Surrogate-model predictions

tetragonal Cu2ZnGeS4(110) on a cubic Ar(111) substrate by ML-r²SCAN+rVV10 -> work of separation 0.13 J/m²
hexagonal Na3As(0001) on a trigonal ZrS2(0001) substrate by ML-r²SCAN+rVV10 -> work of separation 0.66 J/m²
Pd(111)/TiSi2(001) (C54 type) by ML-r²SCAN+rVV10 (remark: this method has passed no lab check, and failed one on pairs that react) -> work of separation 4.27 J/m²
hexagonal Hf(0001) on a cubic CaTe(100) substrate by ML-r²SCAN+rVV10 (remark: this method failed a lab check: work of separation) -> work of separation 1.2 J/m²